# A fitted model's guesses for real and hypothetical materials

Calculations on Ti₄SiO₄TeSe₅ (P4̄) with ML-r2SCAN yield an electronic part of the relative permittivity (ε_el) of 9. With ML-r2SCAN with HSE06 band edges, we obtain for an Au_Si center in SiO₂ (silicon(IV) oxide) (C2/c) (remark: further charges may be stable) a (0/-) charge transition level above the VBM of 3.4 eV. Calculations on the interface of BaTi₀.₂₅Hf₀.₇₅O₃ with Sr₀.₅Ba₀.₅HfO₃, pseudomorphic on GdScO₃(001) with an ML model of a dielectric-dependent hybrid + SOC (remark: this method failed a lab check) yield a hole barrier from BaHf₀.₇₅Ti₀.₂₅O₃ into Ba₀.₅Sr₀.₅HfO₃ of 0.2 eV. Calculations on the Au (001)/lithium metasilicate-type Li₂SiO₃ (100) interface with ML-r2SCAN+rVV10 with HSE06 band edges yield a Schottky barrier height for electrons of 4.3 eV. With ML-r2SCAN, we obtain for a Cr contact on AlN (0001̄) an interface energy E_int of 3.3 J m-2. With ML-r2SCAN+U, we obtain for SnSi₄O₉ (P4/n) (remark: without LO-TO splitting) an ω_max(Γ) of 1210 cm^-1. Calculations on a Pd contact on diamond (110) with ML-r2SCAN with HSE06 band edges (remark: this method failed a lab check) yield a Schottky barrier height for electrons of 4.0 eV. With ML-r2SCAN with hybrid band edges, we obtain for a film of Nd₀.₆Sc₀.₄O₁.₂₉N₀.₁₄ on monolayer WS₂ (remark: a learned potential made the glass; this method failed a lab check; 4f levels left out) an electron tunneling barrier of 2.9 eV. With ML-r2SCAN+U, we obtain for Se2CoF6 (R3) an effective hole mass of 15 m₀. Calculations on a RuB₂ contact on In₂AsP (001) with ML-r2SCAN yield an interface energy E_int of 1.4 J m-2. With ML-r2SCAN+rVV10, we obtain for a film of Nb₄O₅ (100) [P4₂/nmc] on GeTe (112̄0) [R3m], fit 2 (remark: this method failed a lab check) an interface separation energy of 2.2 J m-2. With ML-r2SCAN with HSE06 band edges, we obtain for Y vacancy in YPtSb (F-43m) (remark: further charges may be stable) a (0/-) charge transition level above the VBM of 0.0 eV. Calculations on Fm-3m Al(100) on I-42d CuGaSe2(101) with ML-r2SCAN+rVV10 (remark: this method failed a lab check) yield an interface separation energy of 1.0 J m-2. With ML-r2SCAN, we obtain for a TiRh₃ contact on GaSb (110) an interface energy E_int of 0.3 J m-2. Calculations on CoB₃O₆ (P2₁/c) with ML-r2SCAN (remark: without LO-TO splitting) yield an ω_max(Γ) of 1292 cm^-1. With ML-r2SCAN+rVV10, we obtain for RuRhGe₂ (Pmn2₁) a predicted band-gap energy of 0.0 eV.